compound; functional; electron barrier [eV]
Pb(111) on top of SrO-terminated SrTiO3(001); ML-r2SCAN+rVV10 with HSE06 band edges; 1.23